Compound; Symmetry; Functional; Volume-normalised absorption cross-section of a small spherical particle in water over 400–700 nm [μm²/μm³]
Ca2PtCuIn4; Amm2; ML-DFT-r2SCAN; 15.4